About these data: all values are estimated by a machine-learned model of the named method and are neither calculated nor measured. Some random noise has been added.

Next is a substitutional Cu atom directly beside the Nb interstitial in silicon, where surrogate HSE06 puts the binding energy (neutral pair relative to its separate neutral parts, positive if bound) at 2.51 eV.
With the surrogate r2SCAN functional, the dopant segregation energy (positive if the dopant prefers the semiconductor interior to every interface site) for an interstitial Al atom sitting between the Sr5Ge3 film and the Si(110) surface (remark: an idealized interface) works out to -2.7 eV.
Our surrogate r2SCAN estimate of the interfacial segregation energy for one Sn atom in place of a host Si atom at the junction of Cu2As (relaxed from COD 1527863) and Si(001) (remark: an idealized interface) is about -0.6 eV.
When a film of Sb(0001) on TiSi2(111) (C54 structure) with Si impurities at 7.1e14 cm⁻² at the interface (remark: this method has passed no lab check, and failed one on pairs that react) is treated with surrogate r2SCAN+rVV10, the relaxed work of adhesion is 0.68 J/m².
[surrogate r2SCAN] The segregation energy (negative when the best interface site is more stable than a site inside the semiconductor) for interstitial Cl located at the Si(001)/VH2 boundary (remark: an idealized interface) is about -4.3 eV.
This section concerns Cr occupying one Ge site immediately neighbouring W substituting for Ge in Ge, whose defect binding energy (pair and separate parts all uncharged, positive means bound) in surrogate HSE06 is 1.7 eV.
For a system consisting of Sn(100)/W5Si3-type Mo5Si3(101) with a sheet density of 8.7e14 B atoms per cm² between film and substrate (remark: not checked against measurements), the surrogate r2SCAN relaxed adhesion energy (work per area to split the interface, minimized over which surface keeps the impurity) is about 0.92 J/m².
The neutral binding energy (referenced to the two isolated neutral defects, positive if pairing is favoured) that surrogate HSE06 assigns to rock-salt MgO containing Se at a site normally held by O and an extra F atom between lattice sites as nearest neighbours is about 1.25 eV.
The pair binding energy (energy of the isolated neutral defects minus that of the neutral pair) for the Cu_i defect immediately neighbouring the Na interstitial in SiGe, according to surrogate HSE06, is about 0.6 eV.
For reference, the surrogate r2SCAN relaxed separation energy per unit area for the Tl(0001)-on-TiC(001) (rock salt structure) interface carrying 3/4 ML of N (remark: not checked against measurements) is 0.6 J/m2.
The interfacial segregation energy (energy at the preferred interface site, taking the semiconductor interior as zero) obtained with surrogate r2SCAN for one Sn atom in place of a host Si atom at the SiGe(110) face beneath a layer of Al (fcc) (remark: an idealized interface) is about -0.5 eV.
With surrogate r2SCAN, the bulk-to-interface segregation energy for a single Ge atom replacing Si at the boundary between Si(110) and a film of ScGe (remark: an idealized interface) is -0.3 eV.
This section concerns the Nb_i defect at the boundary between Si(111) and a film of LaH2 (remark: an idealized interface), whose interfacial segregation energy (energy at the preferred interface site, taking the semiconductor interior as zero) in surrogate r2SCAN is -0.1 eV.
Result for Si (Fd-3m) with Al at a site normally held by Si sitting right next to Pd substituting for Si, surrogate HSE06 level, pair binding energy (energy of the isolated neutral defects minus that of the neutral pair): 0.7 eV.
Here the total neutral-cluster binding energy for the vacancy-centred SbBeV cluster in silicon is given by surrogate HSE06 as 3.02 eV.
Turning to the La-on-Ge substitution immediately neighbouring substitutional Co on the Si site in SiGe (F-43m), the surrogate HSE06 complex binding energy (sum of the two neutral formation energies minus that of the neutral pair) amounts to 1.94 eV.
Modelling Se on a host lattice site placed at the amorphous Y0.8Ta0.2O1.7-on-SiGe3(001) interface (remark: an idealized interface; a learned potential made the glass) with surrogate r2SCAN, one finds that the interface segregation energy (referenced to the dopant inside the semiconductor, negative if the best interface site attracts it) is -1.57 eV.
The stepwise interstitial binding energy for the vacancy-centred Si2V cluster in Ge after capturing an interstitial H atom (remark: all defects neutral), according to surrogate HSE06, is 1.9 eV.
